Approximate values from a learned model for materials that may not exist.

Compound, Theory, Remark, Unrelaxed work of separation [J/m²]
MgNi/a-HfO₂ stack, ML-DFT (r2SCAN), a learned potential made the glass, 2.03
HfOs/a-SiO₂ stack, ML-DFT (r2SCAN), a learned potential made the glass, 2.54